# Estimates from a network trained on simulations for known or invented materials (not first-principles results)

Zn$_7$Mg$_7$Se$_{10}$S$_4$ [P-1]
functional: ML-r²SCAN
E$_{form}$: -1.19 eV atom⁻¹

Hf5ScZn3Ag3 [Immm]
functional: ML-GGA-PBEsol
electron-phonon resistivity at 300 K: 64 μΩ-cm

Np$_2$Se$_5$ [P4$_2$/nmc], (100) facet
functional: ML-r²SCAN
surface energy per unit area: 0.50 J/m^2

Ba$_2$RhRuO$_6$ [R-3], (10-14) facet, from the bulk band edges
functional: ML-r²SCAN
ionization energy: 5.00 eV

Sc$_3$Ni$_8$Cu [R3m]
functional: ML-r2SCAN, quasi-harmonic to first order
r2SCAN-calculated average linear thermal expansivity at T = 300 K: 11.2 ppm/K

Ti$_2$NiPtGe$_2$ [Pm]
functional: ML-r²SCAN
average electron effective mass: 1.17 mₑ

WPd4Pt4 [I4/mmm], (110) surface
functional: ML-RPBE
N adsorption energy (RPBE): 0.48 eV

CuP$_2$O$_6$ [P-1], Cu vacancy diffusion, ion charge: 2, path: the easiest
functional: ML-r2SCAN on a learned potential's paths
migration energy: 1.38 eV

Y$_3$Ti gate electrode on amorphous HfSiO$_4$
functional: ML-r²SCAN
remark: a learned potential made the glass; this method failed a lab check
effective work function: 3.70 eV

Ti$_2$MnIrGe$_2$ [Pmn2$_1$]
functional: ML-r2SCAN+rVV10
modulus of rigidity: 78 GPa

amorphous Ge43As11Te24Se22
functional: ML-r2SCAN+rVV10
remark: a learned potential made the glass
E: 29.1 GPa

Ba$_3$ZrO$_5$ [Immm]
functional: ML-DD-r2SCANH with spin-orbit coupling
predicted band gap: 5.02 eV